Machine-learning estimates, not calculations

Formula; Method; Remark; Work of separation [J/m²]
film of Ti3InN(111) [Pm-3m] on Ti2GaC(0001) [P63/mmc]; ML-predicted r2SCAN+rVV10; -; 4.74
P63/mmc Ti(10-11) on Pnma Cr3C2(100); ML-predicted r2SCAN+rVV10; -; 5.68
film of BaMoO3(100) [Pm-3m] on NaBr(110) [Fm-3m]; ML-predicted r2SCAN+rVV10; this method failed a lab check: work of separation; 0.86
Pm-3m VTc(111) on Fm-3m Pd(111); ML-predicted r2SCAN+rVV10; -; 4.8
Im-3m Ir3Ge7(110) on R3m RbIO3(11-20); ML-predicted r2SCAN+rVV10; this method failed a lab check: work of separation; 0.9
P-3m1 Sb2Te(0001) on R-3m PdCoO2(01-15); ML-predicted r2SCAN+rVV10; -; 1.69
P213 ZrOS(100) on P63/mmc MoTe2(0001); ML-predicted r2SCAN+rVV10; -; 0.52
Cmcm HfGe2(010) on Fd-3m Bi2Ir2O7(100); ML-predicted r2SCAN+rVV10; -; 2.98
film of MgAg(111) [Pm-3m] on Co2MnGa(110) [Fm-3m]; ML-predicted r2SCAN+rVV10; -; 2.46
film of Ag2O3(110) [Fdd2] on TiO2(110) [P42/mnm]; ML-predicted r2SCAN+rVV10; -; 1.24
P63/mcm Zr5Si3(10-11) on Pm-3m MgAu(111); ML-predicted r2SCAN+rVV10; -; 2.71
Pt(111) bonded to VC(110); ML-predicted r2SCAN+rVV10; this method has passed no lab check, and failed one on pairs that react; 4.73